Machine-learning estimates, not calculations

According to ML-r²SCAN+rVV10, LuRh2 (111) on an indium (101) substrate has a W_sep of 2.72 J m-2.

At the ML-r²SCAN+rVV10 level, Pbcn CaB2O4(001) on Fm-3m Rb2SnCl6(110) shows a W_sep of 0.24 J m-2.

According to ML-r²SCAN+rVV10, Pm-3n Mo3Ge(110) on Pm-3m YPd3(110) has a W_sep of 4.28 J m-2.

At the ML-r²SCAN+rVV10 level, rhombohedral molybdenum disulfide (0001) on a 4H silicon carbide (0001)B substrate shows a W_sep of 0.74 J m-2.

At the ML-r²SCAN+rVV10 level, Fm-3m NdS(100) on Im-3m W(110) shows a W_sep of 2.08 J m-2.

According to ML-r²SCAN+rVV10, LaPd3 (100) on a hexagonal cobalt (0001) substrate has a W_sep of 3.06 J m-2.

According to ML-r²SCAN+rVV10, praseodymium dihydride (111) on a RbLuO2 (0001) substrate (remark: this method failed a lab check: work of separation) has a W_sep of 0.18 J m-2.

At the ML-r²SCAN+rVV10 level, antimony selenide (101) on a Mg3NF3 (100) substrate shows a W_sep of 0.37 J m-2.

At the ML-r²SCAN+rVV10 level, tantalum disilicide (0001) on a hexagonal cobalt (10-11) substrate shows a W_sep of 4.81 J m-2.

At the ML-r²SCAN+rVV10 level, R-3m YOF(01-12) on R-3m Sb2Te3(0001) shows a W_sep of 0.29 J m-2.

At the ML-r²SCAN+rVV10 level, copper dialuminide (110) on a dinickel silicide (101) substrate shows a W_sep of 3.42 J m-2.

At the ML-r²SCAN+rVV10 level, Pm-3m BaMoO3(110) on Pbam Pb3O4(100) (remark: this method failed a lab check: work of separation) shows a W_sep of 2.23 J m-2.

At the ML-r²SCAN+rVV10 level, MgPd (111) on a Pd2B (010) substrate shows a W_sep of 3.01 J m-2.

At the ML-r²SCAN+rVV10 level, aluminum (001) on top of tantalum(V) nitride (110) (remark: this method failed its lab check) shows a W_sep of 1.38 J m-2.

According to ML-r²SCAN+rVV10, Ti(0001) on Hf-ended HfB2(0001) (aluminium diboride structure) (remark: this method has passed no lab check, and failed one on pairs that react) has a W_sep of 4.48 J m-2.

According to ML-r²SCAN+rVV10, bismuth oxyselenide (101) on a barium zinc oxysulfide (001) substrate has a W_sep of 0.5 J m-2.